Surrogate-model predictions

ML-r2SCAN+rVV10 predicts that monoclinic SrAl4O7(100) with a hexagonal Dy(10-10) overlayer (remark: this method failed a lab check: work of separation) has a work of separation of 1.76 J/m². ML-r2SCAN+rVV10 predicts that orthorhombic GeS(100) with a tetragonal BaS3(100) overlayer has a work of separation of 0.32 J/m². ML-r2SCAN+rVV10 predicts that tetragonal TiAl3(001) with a L12 HfIr3(100) overlayer has a work of separation of 6.71 J/m². ML-r2SCAN+rVV10 gives cubic Ge(100) with a hexagonal Tc(10-10) overlayer (remark: this method failed a lab check: work of separation) a work of separation of 3.03 J/m².